Within ML-r²SCAN, the tetragonal Sn4AgRh (321) surface (I4/mcm, no. 140) is found to have an E_surf of 0.62 J m⁻². the rhombohedral Ti4In2N5 (0001) surface (R-3m, no. 166) was studied in ML-r²SCAN, where its E_surf equals 0.29 J m⁻². Within ML-r²SCAN, the monoclinic Rh5CoSe8 (001) surface (P2/m, no. 10) is found to have an E_surf of 0.67 J m⁻². the trigonal Pt2Ti7C6 (01-12) surface (P-3m1, no. 164) was studied in ML-r²SCAN, where its E_surf equals 1.76 J m⁻². the tetragonal MgTi3N3 (001) surface (P4/mmm, no. 123) was studied in ML-r²SCAN, where its E_surf equals 1.14 J m⁻². Within ML-r²SCAN, the monoclinic Ga2Cu2TeSe3 (30-1) surface (C2, no. 5) is found to have an E_surf of 0.41 J m⁻². Within ML-r2SCAN+rVV10, the tetragonal InCuGe2P4 (100) surface (I-4, no. 82) is found to have an E_surf of 1.03 J m⁻². the cubic InGaIr2 (210) surface (Fm-3m, no. 225) was studied in ML-r²SCAN, where its E_surf equals 1.29 J m⁻². Within ML-r²SCAN, the cubic Fe2Tc3C (210) surface (P4132, no. 213) is found to have an E_surf of 2.64 J m⁻². The (100) surface of C13H19ClO4 (P21) was studied in ML-r2SCAN+rVV10, where its E_surf equals 0.09 J m⁻². The (0001) surface of Zr5C3N2 (R-3m) was studied in ML-r²SCAN, where its E_surf equals 2.87 J m⁻². The (010) surface of LuPtAu2 (Pmmn) was studied in ML-r²SCAN, where its E_surf equals 1.23 J m⁻². Within ML-r²SCAN, the (100) facet of monoclinic TiO2 (titanium dioxide) (Cc, no. 9) is found to have an E_surf of 0.84 J m⁻². Within ML-r²SCAN, the monoclinic Sn2Cd2Sb3P (30-1) surface (C2, no. 5) is found to have an E_surf of 0.47 J m⁻². the orthorhombic Sn7BiO16 (110) surface (Immm, no. 71) was studied in ML-r²SCAN, where its E_surf equals 1.10 J m⁻². The (123) surface of CoCuHgAlTe4 (I-4) was studied in ML-r2SCAN+rVV10, where its E_surf equals 0.50 J m⁻².